Surrogate-model predictions

| compound | functional | remark | W_sep [J m⁻²] |
|---|---|---|---|
| P-6m2 WC(10-10)/P63/m Si3N4(10-10) stack | surrogate r2SCAN+rVV10 | this method failed a lab check: work of separation | 2.59 |
| Cmcm TaB(111) on P4/mbm Hf3Si2(110) | surrogate r2SCAN+rVV10 | - | 4.53 |
| P63/mmc Lu(0001)/Pm-3m LaPd3(100) stack | surrogate r2SCAN+rVV10 | - | 4.34 |
| I4/mcm W2B(101) on P4/mmm MnAl(001) | surrogate r2SCAN+rVV10 | - | 5 |
| Fm-3m Co2MnSn(111)/F-43m InP(111)A stack | surrogate r2SCAN+rVV10 | this method failed a lab check: work of separation | 2.87 |
| Fm-3m Ag(100)/P-3m1 Hf2N2S(0001) stack | surrogate r2SCAN+rVV10 | this method failed a lab check: work of separation | 1.2 |
| C2/m NbAs2(001)/Cmcm TaB(001) stack | surrogate r2SCAN+rVV10 | - | 3.73 |
| Pnma PtSi(011)/P42/mnm TiO2(101) stack | surrogate r2SCAN+rVV10 | this method failed a lab check: work of separation | 1.55 |
| P6/mmm HfB2(0001) on P6/mmm BaAg5(0001) | surrogate r2SCAN+rVV10 | - | 3.08 |
| P-3m1 NiTe2(0001)/Pnma NiSi(001) stack | surrogate r2SCAN+rVV10 | - | 1.24 |
| Fm-3m Cu(100)/P6/mmm SrPd5(0001) stack | surrogate r2SCAN+rVV10 | - | 3.53 |
| P-6m2 LiPd(10-11)/P63/mmc TaS2(0001) stack | surrogate r2SCAN+rVV10 | - | 1.94 |